Machine-learning estimates (not first-principles results)

| compound | space group | case | method | remark | result |
|---|---|---|---|---|---|
| Mg3Ga4FeP2O15 | P21 | - | ML-DFT-HSE06 | - | predicted E_g 2.94 eV |
| Ag₂CdSiSe₂S₂ | C2 | substitutional Sb impurity at the S site (Sb_S), in the growth that favours it most | ML-r2SCAN with HSE06 band edges | further charges may be stable | formation energy for E_F in the middle of the band gap 1.28 eV |
| Na2YPuS4 | P2/m | - | ML-r2SCAN+rVV10 | - | predicted E_g 0.70 eV |
| Co₂₀Zn₃B₆ | Fm3̄m | zinc–cobalt anti-site defect pair, charge: 0 | ML-DFT-r2SCAN | - | formation energy of a close antisite pair 0.00 eV |
| Fm3̄m PbTe(100)/P4̄m2 CdZnTe₂(001) [zincblende (100)], coincidence cell 2 | - | - | ML-r2SCAN+rVV10 | this method failed a lab check | work of separation 0.49 J/m2 |
| Sc(OCl)F | Pnma | - | ML-r2SCAN+rVV10, averaged at 300 K | - | average hole effective mass 2.17 mₑ |
| Zn₉Fe₅Cu₂Ni₁₆ | P1̄ | - | ML-DFT-r2SCAN | - | K_0 175 GPa |
| HfGeSe4 | Cmc21 | - | ML-r2SCAN+rVV10 | - | electron effective mass m* 0.51 mₑ |
| AgCdInS₃ | Cm | - | ML-r2SCAN+rVV10 | - | K_0 62 GPa |
| Na₂Ba₃O₄ (0001) | R3̄m | - | ML-r2SCAN+rVV10 | - | surface energy 0.46 J/m2 |
| Rb₂Zn₂BeS₄ | Ibam | - | ML-DFT-r2SCAN | - | K_0 34.3 GPa |
| film of RuAl(110) on BaO-terminated cubic perovskite-type BaZrO₃(001) | - | - | ML-r2SCAN+rVV10 | this method failed a lab check | work of separation 0.87 J/m2 |